Estimated by a model fitted to DFT

Crystal  Symmetry  System  Functional  Remark  Result
monoclinic gallium(III) oxide  -  Mo-on-Ga substitution paired with a Cu-on-Ga substitution  surrogate DFT-HSE06  shallow levels aren't counted  acceptor ionization energy (−/0) 2.89 eV
4H-silicon carbide  #186  O at an interstitial site paired with Li at an interstitial site  surrogate DFT-HSE06  -  binding energy of the complex ((Li_i-O_i)′ formed from Li_i^• + O_i′′, energy cost of separating the pair) 1.77 eV
monoclinic ZrO2  P21/c  B on Zr's site next to W on Zr's site  estimated DFT-HSE06  shallow levels aren't counted  (+/2+) level's depth below the conduction band minimum 4.56 eV
hexagonal germania  -  O vacancy paired with a Be-on-Ge substitution  estimated DFT-HSE06  shallow levels aren't counted  (0/+) level relative to the valence band maximum 1.79 eV
sinoite (disilicon dinitride oxide)  -  Zr-on-Si substitution paired with a Li-on-Si substitution  ML-DFT-HSE06  shallow levels aren't counted  (3−/2−) level relative to the valence band maximum 3.19 eV
2H-tungsten disulphide  #194  La-on-W substitution paired with a Be-on-W substitution  ML-estimated DFT-HSE06  shallow levels aren't counted  donor ionization energy (0/+) 1.45 eV
monoclinic HfZrO4 (HZO)  #7  Y-on-Hf substitution paired with a Na-on-Hf substitution, ordered alloy  ML-predicted DFT-HSE06  shallow levels aren't counted  (0/+) level relative to the valence band maximum 0.6 eV
Si  Fd-3m  Cl migration by the interstitial mechanism, diamond-cubic, charge -1  ML-estimated DFT-HSE06  -  migration barrier 1.29 eV
hexagonal lanthana  -  Na at an interstitial site paired with a Hf-on-La substitution  ML-estimated DFT-HSE06  -  binding energy of the complex ((Hf_La-Na_i)′ formed from Hf_La′ + Na_i^×, energy cost of separating the pair) 0.45 eV
alpha-quartz silicon dioxide  #154  C-on-O substitution paired with a Ba-on-Si substitution  ML-predicted DFT-HSE06  shallow levels aren't counted  (2+/3+) level relative to the valence band maximum 0.39 eV
θ-aluminum oxide  #12  interstitial C (C_i) diffusion, charge state +2  ML-estimated DFT-r2SCAN  -  migration barrier 1.36 eV
cubic indium(III) oxide  -  K-on-In substitution paired with a B-on-In substitution  estimated DFT-HSE06  shallow levels aren't counted  (2−/−) level's depth below the conduction band minimum 1.05 eV
monoclinic HfO2  P21/c  F on O's site next to Re on Hf's site  ML-DFT-HSE06  -  binding energy of the complex ((F_O-Re_Hf)′′ formed from F_O^× + Re_Hf′′, energy cost of separating the pair) 0.88 eV
fcc platinum  #225  diffusion of the Zn_Pt-V_Pt complex  ML-estimated DFT-r2SCAN  -  migration barrier 1.31 eV
C  Fd-3m  O on C's site next to interstitial C  surrogate DFT-HSE06  -  binding energy of the complex (EF = Ev + Eg/2, energy cost of separating the pair) 5.34 eV
zinc blende indium(III) phosphide  #216  interstitial Zr (Zr_i) diffusion, charge state 0  ML-predicted DFT-r2SCAN  -  migration barrier 1.35 eV